README: all listed values are machine-learned estimates of what the stated method would give and should not be cited as calculations or measurements. Some random noise has been added.

Surrogate r2SCAN puts the relaxed separation work for an overlayer of Cr(110) on bixbyite-type Y2O3(110) with O impurities at 1.0e15 cm⁻² at the buried interface (remark: not checked against measurements) at 0.7 J/m².
Our surrogate r2SCAN estimate of the relaxed separation work for the NiAl(110)/TiB(101) (FeB structure) junction incorporating 2.9 atoms/nm² of C (remark: not checked against measurements) is 2.2 J/m2.
For NiAl(110) on rutile-type MgF2(110) with 6.3 atoms of N per square nanometre where the two meet (remark: this method failed a lab check: a work of adhesion's change between two substrates), the work of separation (relaxed separated slabs minus the joined interface, per unit area, with the impurity on its preferred side) at the surrogate r2SCAN+rVV10 level of theory is 1.1 J/m².
[surrogate r2SCAN+rVV10] The relaxed work of adhesion for a film of W(110) on HfC(001) (rock salt structure) with 5.8 N atoms per square nanometre at the interface (remark: this method has passed no lab check, and failed one on pairs that react) is about 2.6 J/m2.
